Estimates for ideal, clean interfaces

According to ML-predicted r²SCAN+rVV10, LaSe(100) [Fm-3m]/TlCl(100) [Pm-3m] (remark: this method failed a lab check: work of separation) has a separation work of 0.56 J m-2.
According to ML-predicted r²SCAN+rVV10, Ag3Sn(001) [Pmmn]/Ca2Ge(100) [Pnma] (remark: this method failed a lab check: work of separation) has a separation work of 1.28 J m-2.
According to ML-predicted r²SCAN+rVV10, W2B(001) [I4/mcm]/Ce2N2Se(01-11) [P-3m1] (remark: this method failed a lab check: work of separation) has a separation work of 3.1 J m-2.
According to ML-predicted r²SCAN+rVV10, Cu2SnTe3(101) [Imm2]/PbSe(111) [Fm-3m] (remark: this method failed a lab check: work of separation) has a separation work of 0.43 J m-2.
According to ML-predicted r²SCAN+rVV10, Pnma ZrGe(110) on Pmc21 InGaN2(010) [wurtzite (10-10)] (remark: this method failed a lab check: work of separation) has a separation work of 2.17 J m-2.
At the ML-predicted r²SCAN+rVV10 level, Cu3Au(111) [Pm-3m]/NbGa3(001) [I4/mmm] shows a separation work of 2.8 J m-2.
According to ML-predicted r²SCAN+rVV10, the Ta-terminated tungsten carbide-type TaN(0001)–Sr(001) interface (remark: this method has passed no lab check, and failed one on pairs that react) has an ideal work of separation (W_sep) of 2.14 J m-2.
At the ML-predicted r²SCAN+rVV10 level, VNi3(101) [I4/mmm]/CuAu3(110) [Pm-3m] shows a separation work of 4.09 J m-2.
According to ML-predicted r²SCAN+rVV10, In(101) on B-ended ZrB2(0001) (aluminium diboride structure) (remark: this method has passed no lab check, and failed one on pairs that react) has an ideal work of separation (W_sep) of 2.45 J m-2.
According to ML-predicted r²SCAN+rVV10, the TiSi(001)–Zr(0001) interface (remark: this method has passed no lab check, and failed one on pairs that react) has an ideal work of separation (W_sep) of 3.38 J m-2.
According to ML-predicted r²SCAN+rVV10, Cs2TeCl6(110) [Fm-3m]/As2Te3(001) [C2/m] has a separation work of 0.22 J m-2.
At the ML-predicted r²SCAN+rVV10 level, Ir(110) [Fm-3m]/Cu(100) [Fm-3m] shows a separation work of 4.16 J m-2.